## amorphous Al40Y30Sn16Li14 oxide
ML-DFT (r2SCAN) results
remark: a learned potential made the glass
zero-frequency dielectric constant: 12.8